Estimates, from a fitted model

Columns: ML-estimated refractive index; ML-estimated band gap [eV]; ML-estimated formation enthalpy [eV/atom]; ML-estimated highest phonon frequency [THz]; ML-estimated T_m [K]
MnHO1.5F0.5 (#14) | 1.91, 2.33, -1.83, 79.3, 1051
Cs2RuF6 (#225) | 1.53, 2.12, -2.56, 18.1, 840
Ba3MgGeN4 (#52) | 2.48, 2.00, -0.80, 20.3, 1421
Ba3Hf2ZrO9 | 2.08, 4.88, -3.72, 21.6, 2953
Co2Se2P2O3 | 2.44, 2.10, -1.11, 26.4, 948
Ca3Ga2Ge3S12 | 2.28, 3.03, -1.18, 13.2, 1183
Zr0.33Ti0.67PbO3 (P4mm) | 2.50, 3.69, -2.58, 23.0, 1422
Na6Ca3Gd2W6O27 | 1.91, 4.17, -2.68, 26.9, 1429
CSBrN (R3m) | 2.00, 3.16, 0.30, 63.5, 338
SrMg(HfN2)2 | 2.80, 2.09, -1.64, 20.4, 2432
Cs4Zr2SbCl17 | 1.70, 3.39, -1.93, 11.1, 724
RbNa5P2 | 2.66, 1.18, -0.46, 6.72, 981
Ho11Au5O24 (#1) | 2.18, 2.50, -2.83, 19.9, 2041
KGaC2N2 | 1.64, 4.40, -0.14, 62.7, 674
Ca0.62Ni0.38MnSiO4 | 1.76, 4.34, -2.74, 30.1, 1654
La0.2Ga0.8N | 2.44, 3.05, -0.84, 22.2, 1952
H4PtNCl3 | 1.89, 2.36, -0.60, 66.2, 508
BeSiAs2 | 3.16, 1.70, -0.29, 16.6, 1697
Rb2BaCl4(H2O)2 | 1.58, 6.59, -1.83, 59.3, 652
RbS2 | 1.91, 2.46, -0.81, 16.0, 664
CsMgF3 | 1.45, 10.45, -3.56, 13.8, 1124
CdMg9SiAs8 | 3.06, 1.69, -0.63, 11.5, 1434
CsLaAs2O7 | 1.70, 4.94, -2.27, 28.3, 1366
K2ZnH12Se2O14 | 1.51, 5.14, -1.19, 80.3, 556
MnBr2O7H2 (#15) | 1.87, 2.66, -0.59, 53.4, 499
SrGe(BO3)2 | 1.74, 5.86, -2.70, 37.8, 1574
Pb0.552Cd0.273Sr0.0525Ba0.1225F2 | 1.69, 5.37, -2.68, 12.0, 1024
ZnBi2La1.5B0.5O7 | 2.22, 2.91, -2.30, 29.5, 1420
MgAg2F4 | 1.61, 4.14, -2.27, 15.1, 935
ReH4VO4 | 2.02, 1.76, -1.27, 75.9, 859
Ba(HSe)2 | 2.07, 3.20, -1.01, 73.4, 784
SrNi3H6S7 | 2.36, 1.61, -0.56, 58.8, 898